Properties predicted by machine learning for possibly hypothetical materials (not calculations)

[ML-r2SCAN] tetragonal AuPd2Ti (P4/mmm, #123): bulk over shear modulus = 3.17
[ML-r2SCAN+rVV10] tetragonal In2TeS2 (I41md, #109): bulk over shear modulus = 1.67